Learned estimates of DFT results for known or invented materials:

[ML-r²SCAN] ZrZnTeO₆ (space group No. 163), at 300 K: tunnelling percent of conductivity = 18.1
[ML-r²SCAN] MoCa₂O₅ (space group No. 12), at 300 K: tunnelling percent of conductivity = 15.0
[ML-r2SCAN+rVV10] Cr₂Y₅Ce₃Na₁₀Se₂₀ (space group No. 156), at 300 K: tunnelling percent of conductivity = 16.9
[ML-r2SCAN+U] Be₂FeP₂O₈ (space group No. 2), at 300 K: tunnelling percent of conductivity = 4.6